Estimates for ideal, clean interfaces

{"formula": "Pnma MoGe2(101) on C2/c BiVO4(010)", "xc": "estimated r2SCAN+rVV10", "remark": "this method failed a lab check: work of separation", "interfacial work of separation [J/m²]": 1.12}